Estimated by a model fitted to DFT

## monoclinic Ga2O3, Sr substitutional on Ga neighboring a Li interstitial defect
ML-estimated HSE06 results
E_bind (positive means attraction) for Fermi level at the host's own trapped hole's level: 0 eV

## diamond cubic Si, Cr interstitial defect neighboring a H interstitial defect
surrogate HSE06 results
E_bind (positive means attraction) for neutral defects: 2.1 eV

## wurtzite GaN (P63mc), La substitutional on Ga neighboring a Cu interstitial defect
ML-estimated HSE06 results
E_bind (positive means attraction) for La_Ga (q = 0) + Cu_i (q = +2) ⇌ (La_Ga–Cu_i) (q = +2): 0.31 eV

## 4H-SiC (P63mc), Cl substitutional on C neighboring a Ti substitutional on Si
surrogate HSE06 results
E_bind (positive means attraction) for Cl_C (q = +1) + Ti_Si (q = 0) ⇌ (Cl_C–Ti_Si) (q = +1): 1.56 eV

## monoclinic indium gallium zinc oxide InGaZnO4 (P2/m), Al substitutional on Ga neighboring a Li substitutional on In, compositionally ordered alloy
ML-estimated HSE06 results
E_bind (positive means attraction) for neutral defects: 0.04 eV

## α-Al2O3 (R-3c), C substitutional on O neighboring a Fe substitutional on Al
surrogate HSE06 results
E_bind (positive means attraction) for neutral defects: 1.19 eV

## hexagonal La2O3 (P-3m1), Sr on La's site next to interstitial C
ML-estimated HSE06 results
E_bind (positive means attraction) for Sr_La (q = -1) + C_i (q = +2) ⇌ (Sr_La–C_i) (q = +1): 0.62 eV

## cubic In2O3, B substitutional on In neighboring a F substitutional on O
estimated HSE06 results
E_bind (positive means attraction) for B_In (q = 0) + F_O (q = +1) ⇌ (B_In–F_O) (q = +1): 0.62 eV

## baddeleyite-type HfO2, Be interstitial defect neighboring a C interstitial defect
estimated HSE06 results
E_bind (positive means attraction) for Be_i (q = +2) + C_i (q = 0) ⇌ (Be_i–C_i) (q = +2): 0.81 eV

## α-quartz SiO2 (P3221), Mg on Si's site next to interstitial N
ML-predicted HSE06 results
E_bind (positive means attraction) for Mg_Si (q = -2) + N_i (q = -1) ⇌ (Mg_Si–N_i) (q = -3): -1.48 eV

## wurtzite BeO, B substitutional on Be neighboring a N interstitial defect
estimated HSE06 results
E_bind (positive means attraction) for B_Be (q = -1) + N_i (q = -3) ⇌ (B_Be–N_i) (q = -4): 0.69 eV

## ZB GaAs, Cu substitutional on Ga neighboring a La substitutional on Ga
ML-HSE06 results
E_bind (positive means attraction) for Cu_Ga (q = 0) + La_Ga (q = 0) ⇌ (Cu_Ga–La_Ga) (q = 0): 0.25 eV